Estimated by a model fitted to DFT

crystal; system; functional; complex binding energy, F_O(+1) + Co_i(+1) → F_O–Co_i(+2) [eV]
baddeleyite-type HfO2; interstitial Co as a nearest neighbour of one F atom in place of a host O atom; ML-predicted HSE06; -0.14